Rough figures, taken from calculations and perturbed at random

{"compound": "zinc-blende GaAs", "space_group": "F-43m", "system": "Ga on As's site next to Mg on Ga's site", "method": "approximate HSE06", "charge-state transition level (-1/-2) under the CBM [eV]": -0.23}
{"compound": "beta-gallium sesquioxide", "system": "Ca_Ga-Zr_Ga complex", "method": "approximate HSE06", "charge-state transition level (+1/0) under the CBM [eV]": 3.76}
{"compound": "β-trisilicon tetranitride", "system": "C_N-C_Si complex", "method": "approximate HSE06", "charge-state transition level (-1/-3) under the CBM [eV]": 1.15}
{"compound": "ordered Hf0.5Zr0.5O2", "space_group": "No. 7", "system": "Ti_Hf-Y_Zr complex, atomically ordered alloy", "method": "approximate HSE06", "remark": "the host may rearrange around Ti_Hf–Y_Zr(+1)", "charge-state transition level (+1/0) under the CBM [eV]": 5}
{"compound": "alpha-aluminum(III) oxide", "space_group": "No. 167", "system": "N_O-Zr_Al complex", "method": "approximate HSE06", "charge-state transition level (0/-1) under the CBM [eV]": 1.43}
{"compound": "alpha-quartz silicon(IV) oxide", "system": "B_Si-N_O complex", "method": "approximate HSE06", "remark": "B_Si–N_O(+2) has rearranged away from the named sites; the host may rearrange around B_Si–N_O(+2)", "charge-state transition level (+2/+1) under the CBM [eV]": 7.6}
{"compound": "4H-SiC", "space_group": "P63mc", "system": "vanadium (V, which isn't a vacancy) on Si's site next to interstitial F", "method": "approximate HSE06", "charge-state transition level (+1/0) under the CBM [eV]": 2.17}
{"compound": "hafnium(IV) oxide", "space_group": "No. 29", "system": "Sr_Hf-Ti_Hf complex", "method": "approximate HSE06", "charge-state transition level (-2/-3) under the CBM [eV]": 2.17}
{"compound": "hexagonal lanthanum sesquioxide", "space_group": "No. 164", "system": "N_O-Zr_La complex", "method": "approximate HSE06", "remark": "the host may rearrange around N_O–Zr_La(+6); N_O–Zr_La(+6) may not be converged; the host may rearrange around N_O–Zr_La(+5); N_O–Zr_La(+5) may not be converged", "charge-state transition level (+6/+5) under the CBM [eV]": 4.23}
{"compound": "CuAu-type In0.5Ga0.5As", "system": "V_In defect, atomically ordered alloy", "method": "approximate HSE06", "remark": "v_In can rearrange into a lower defect", "charge-state transition level (0/-1) under the CBM [eV]": 0.41}
{"compound": "sinoite (disilicon dinitride oxide)", "system": "B_Si-N_O complex", "method": "approximate HSE06", "charge-state transition level (-1/-2) under the CBM [eV]": 3.4}